# Predictions of a model fitted to DFT for real and hypothetical materials (not simulated directly)

Calculations on the interface of HgxZn1−xTe (x = 0.0625) with GaAs1−xSbx (x = 0.8125) on GaSb(110) with ML-HSE06+SOC (remark: this method failed a lab check) yield a VBO (Hg0.0625Zn0.9375Te relative to GaAs0.1875Sb0.8125) of -0.66 eV. Calculations on Ge/InP on Ge(110) with ML-HSE06+SOC (remark: this method failed a lab check) yield a VBO (Ge relative to InP) of 0.75 eV. With ML-HSE06+SOC, we obtain for the interface of Al0.5625Ga0.4375As0.5Sb0.5 with InxAl1−xAs (x = 0.5625) on In0.75Al0.25As(001) (remark: this method failed a lab check) a VBO (Al0.5625Ga0.4375As0.5Sb0.5 relative to In0.5625Al0.4375As) of 0.36 eV. With ML-HSE06+SOC, we obtain for the interface of In0.375Al0.375Ga0.25As0.625P0.375 with ZnSe1−xTex (x = 0.6875) on InP(110) (remark: this method failed a lab check) a VBO (In0.375Al0.375Ga0.25As0.625P0.375 relative to ZnSe0.3125Te0.6875) of -0.04 eV. Calculations on the interface of GaAs1−xSbx (x = 0.5) with AlAs1−xSbx (x = 0.75) on GaSb(001) with ML-HSE06+SOC (remark: this method failed a lab check) yield a VBO (GaAs0.5Sb0.5 relative to AlAs0.25Sb0.75) of 0.42 eV. Calculations on Al0.375Ga0.625P/In0.375Al0.625As on InAs(001) with ML-HSE06+SOC (remark: this method failed a lab check) yield a VBO (Al0.375Ga0.625P relative to In0.375Al0.625As) of 0.11 eV. Calculations on the interface of InxGa1−xAs (x = 0.875) with In0.1875Al0.8125As0.8125Sb0.1875 on CdS0.625Se0.375(110) with ML-HSE06+SOC (remark: this method failed a lab check) yield a VBO (In0.875Ga0.125As relative to In0.1875Al0.8125As0.8125Sb0.1875) of 0.19 eV. With ML-HSE06+SOC, we obtain for the interface of Hg0.1875Cd0.0625Mg0.75S0.875Se0.125 with ZnS1−xSex (x = 0.625) on Zn0.25Mg0.75S(001) (remark: this method failed a lab check) a VBO (Hg0.1875Cd0.0625Mg0.75S0.875Se0.125 relative to ZnS0.375Se0.625) of -0.72 eV. Calculations on the interface of AlAs1−xSbx (x = 0.5) with In0.6875Al0.3125As0.75P0.25 on InP(001) with ML-HSE06+SOC (remark: this method failed a lab check) yield a VBO (AlAs0.5Sb0.5 relative to In0.6875Al0.3125As0.75P0.25) of 0.22 eV. With ML-HSE06+SOC, we obtain for the interface of GaAs1−xPx (x = 0.1875) with GaP1−xSbx (x = 0.75) on InP(001) (remark: this method failed a lab check) a VBO (GaAs0.8125P0.1875 relative to GaP0.25Sb0.75) of -0.39 eV. Calculations on the interface of indium phosphide with AlAs1−xSbx (x = 0.625) on In0.375Al0.625As(001) with ML-HSE06+SOC (remark: this method failed a lab check) yield a VBO (InP relative to AlAs0.375Sb0.625) of -0.64 eV. Calculations on the interface of Al0.875Ga0.125As0.5625P0.4375 with InxGa1−xAs (x = 0.8125) on In0.3125Al0.6875As(001) with ML-HSE06+SOC (remark: this method failed a lab check) yield a VBO (Al0.875Ga0.125As0.5625P0.4375 relative to In0.8125Ga0.1875As) of -0.64 eV. Calculations on the interface of In0.375Al0.625As0.375Sb0.625 with In0.5625Al0.4375As0.6875Sb0.3125 on In0.5625Ga0.4375As(001) with ML-HSE06+SOC (remark: this method failed a lab check) yield a VBO (In0.375Al0.625As0.375Sb0.625 relative to In0.5625Al0.4375As0.6875Sb0.3125) of 0.20 eV. Calculations on the interface of AlAs0.0625P0.0625Sb0.875 with CdxMg1−xTe (x = 0.375) on GaSb(001) with ML-HSE06+SOC (remark: this method failed a lab check) yield a VBO (AlAs0.0625P0.0625Sb0.875 relative to Cd0.375Mg0.625Te) of 0.68 eV. Calculations on the interface of Al0.625Ga0.375As0.5P0.5 with AlxGa1−xP (x = 0.375) on GaP(110) with ML-HSE06+SOC (remark: this method failed a lab check) yield a VBO (Al0.625Ga0.375As0.5P0.5 relative to Al0.375Ga0.625P) of 0.28 eV. Calculations on the interface of AlxGa1−xAs (x = 0.75) with Si1−xGex (x = 0.65625) on Si(001) with ML-HSE06+SOC (remark: this method failed a lab check) yield a VBO (Al0.75Ga0.25As relative to Si0.34375Ge0.65625) of -0.68 eV. Calculations on the interface of AlxGa1−xP (x = 0.1875) with In0.5625Al0.3125Ga0.125P on GaAs(001) with ML-HSE06+SOC (remark: this method failed a lab check) yield a VBO (Al0.1875Ga0.8125P relative to In0.5625Al0.3125Ga0.125P) of 0.22 eV. With ML-HSE06+SOC, we obtain for the interface of AlxGa1−xAs (x = 0.0625) with In0.25Al0.625Ga0.125As on GaAs(001) (remark: this method failed a lab check) a VBO (Al0.0625Ga0.9375As relative to In0.25Al0.625Ga0.125As) of 0.22 eV. With ML-HSE06+SOC, we obtain for AlP0.875Sb0.125/AlAs0.9375P0.0625 on GaP(001) (remark: this method failed a lab check) a VBO (AlP0.875Sb0.125 relative to AlAs0.9375P0.0625) of -0.05 eV. With ML-HSE06+SOC, we obtain for GaAs/GaAs0.25P0.75 on InP(001) (remark: this method failed a lab check) a VBO (GaAs relative to GaAs0.25P0.75) of 0.14 eV. With ML-HSE06+SOC, we obtain for AlAs0.125Sb0.875/AlAs0.5Sb0.5 on InAs(110) (remark: this method failed a lab check) a VBO (AlAs0.125Sb0.875 relative to AlAs0.5Sb0.5) of 0.16 eV. With ML-HSE06+SOC, we obtain for In0.25Al0.75As0.75Sb0.25/GaSb on InP(001) (remark: this method failed a lab check) a VBO (In0.25Al0.75As0.75Sb0.25 relative to GaSb) of -0.96 eV. With ML-HSE06+SOC, we obtain for the interface of MgSe1−xTex (x = 0.1875) with indium phosphide on GaAs(001) (remark: this method failed a lab check) a VBO (MgSe0.8125Te0.1875 relative to InP) of -0.74 eV. With ML-HSE06+SOC, we obtain for Cd0.5Mg0.5Se/Al0.375Ga0.625As on InP(001) (remark: this method failed a lab check) a VBO (Cd0.5Mg0.5Se relative to Al0.375Ga0.625As) of -1.21 eV.